## Ba4W3TeO16 (P-4), Ba on O's site
ML-r2SCAN with HSE06 band edges results
remark: further charges may be stable
transition level above valence band (0/-1): 4.0 eV

## crystalline Ta3NbC4/amorphous Al2O3 interface, interfacial oxygen 2 nm⁻²
ML-r2SCAN results
remark: a learned potential made the glass; this method failed a lab check
effective work function: 4.9 eV

## hexagonal Sr3MoTe5 (P-62m), Sr vacancy (VSr)
ML-r2SCAN with HSE06 band edges results
remark: further charges may be stable
transition level above valence band (0/-1): 0.2 eV

## amorphous Ti25P37B18La20
ML-r2SCAN results
remark: a learned potential made the glass
density: 4.9 g/cm³

## P42/mnm RuO2(100) on I-4 BAsO4(100)
ML-r2SCAN+rVV10 with HSE06 band edges results
remark: this method failed a lab check
electron barrier: 3.0 eV

## monoclinic Mg3ZnSn6O16 (C2/m)
ML-r2SCAN0 results
remark: without LO-TO splitting
highest zone-center phonon: 711 cm-1

## orthorhombic CaRu (Cmcm)
ML-r2SCAN results
plasma frequency: 3.7 eV

## monoclinic Ti5Ge2Mo3C4 (Pm)
ML-r2SCAN results
formation energy: -0.7 eV/atom

## tetragonal CeTh3S8 (I4/mmm), neutral Th vacancy (VTh), Th-rich limit
ML-r2SCAN results
formation energy: 9.4 eV

## tetragonal NaTmMo2O8 (P4/nnc)
ML-r2SCAN results
remark: 4f levels left out
estimated band gap: 3.7 eV

## MoO3 (Pnma), interstitial H
ML-HSE06 results
remark: further charges may be stable
transition level above valence band (+1/0): 2.6 eV

## hexagonal Ba3(BO3)P(0001) slab (P6_3/mmc), from the bulk band edges
ML-r2SCAN results
ionization potential: 4.5 eV